Machine-learning estimates, not calculations

δ-MoN-type MoN(10−10) with an Ir(111) overlayer
functional: surrogate r2SCAN+rVV10
remark: this method has passed no lab check, and failed one on pairs that react
interface separation energy: 3.05 J m-2